About these data: all values are estimated by a machine-learned model of the named method and are neither calculated nor measured. Some random noise has been added.

For the Li(110)/wurtzite-type ZnO(10$\bar{1}$0) junction incorporating S impurities at 6.0e14 cm⁻² (remark: this method failed a lab check: a work of adhesion's change between two substrates), the relaxed work of separation at the ML-predicted r2SCAN+rVV10 level of theory is about 1.6 J/m^2.
Going by ML-predicted r²SCAN, the interface segregation energy (referenced to the dopant inside the semiconductor, negative if the best interface site attracts it) for Zn substituting for Si sitting between the Zr film and the Si(111) surface (remark: an idealized interface) should be -1.93 eV.
The predicted best-site segregation energy (interface minus semiconductor interior) for the O_i defect sitting between the YGe film and the Si(110) surface (remark: an idealized interface), using ML-predicted r²SCAN, is -1.4 eV.
Question: For Os(0001) on Fe2P-type Pd$_2$Si(11$\bar{2}$1) with a sheet density of 7.5e14 Cl atoms per cm² trapped beneath the film (remark: not checked against measurements), what is the relaxed work of separation (impurity left on the energetically preferred surface) in ML-predicted r²SCAN? Answer: 0.5 J/m^2.
The ML-predicted r2SCAN+rVV10 functional places the relaxed work of separation for Co(0001) on SiO$_2$(0001) (quartz type) with 11.3 atoms/nm² of B between them (remark: this method failed a lab check: a work of adhesion's change between two substrates) at 0.5 J/m^2.
Going by ML-predicted r²SCAN, the energy of segregation (dopant at the optimal interface site minus dopant in the semiconductor) for interstitial Nb at the Si(110) face beneath a layer of Pd (remark: an idealized interface) should be -1.9 eV.
We consider W-terminated tungsten carbide-type WC(0001) covered first with C at a dose of 5.1e14 cm^-2 and then with Sr(111) (remark: not checked against measurements), for which the ML-predicted r²SCAN interfacial work of separation is 2.4 J/m^2.
